{"compound": "La15Y10Mn6Si9", "space_group": "P21/m", "method": "ML-r2SCAN meta-GGA", "universal anisotropy index": 0.27}
{"compound": "Ba3Mg6V2O24As4", "space_group": "P1", "method": "ML-r2SCAN+U", "universal anisotropy index": 0.5}
{"compound": "NbSn4N4", "space_group": "I4/m", "method": "ML-r2SCAN meta-GGA", "universal anisotropy index": 3}
{"compound": "Hf3S8", "space_group": "R-3", "method": "ML-r2SCAN meta-GGA", "universal anisotropy index": 1.8}
{"compound": "Co18Pr5B4", "space_group": "Cmcm", "method": "ML-r2SCAN meta-GGA", "universal anisotropy index": 0.17}
{"compound": "Ce2Pr3O7F3", "space_group": "P21", "method": "ML-r2SCAN meta-GGA", "universal anisotropy index": 0.18}
{"compound": "CeBN2", "space_group": "R-3c", "method": "ML-r2SCAN meta-GGA", "universal anisotropy index": 0.9}
{"compound": "Sc6As3PS2", "space_group": "C2/m", "method": "ML-r2SCAN meta-GGA", "universal anisotropy index": 0.3}
{"compound": "Sn2Ag2FeY", "space_group": "P42/mmc", "method": "ML-r2SCAN meta-GGA", "universal anisotropy index": 0.6}
{"compound": "Sc14Al9Ge5Ir4", "space_group": "Pmmm", "method": "ML-r2SCAN meta-GGA", "universal anisotropy index": 0.18}
{"compound": "GePSe", "space_group": "Pnna", "method": "ML-r2SCAN+rVV10", "universal anisotropy index": 3}
{"compound": "Pd7InAs2", "space_group": "I4/mmm", "method": "ML-r2SCAN meta-GGA", "universal anisotropy index": 0.5}
{"compound": "Sr9Mg2In", "space_group": "P63/mmc", "method": "ML-r2SCAN meta-GGA", "universal anisotropy index": 0.5}
{"compound": "RhInBN", "space_group": "P4/nmm", "method": "ML-r2SCAN meta-GGA", "universal anisotropy index": 1.1}
{"compound": "ZnMoP", "space_group": "Cmce", "method": "ML-r2SCAN meta-GGA", "universal anisotropy index": 0.5}
{"compound": "ScSi8", "space_group": "P63/mmc", "method": "ML-r2SCAN meta-GGA", "universal anisotropy index": 0.5}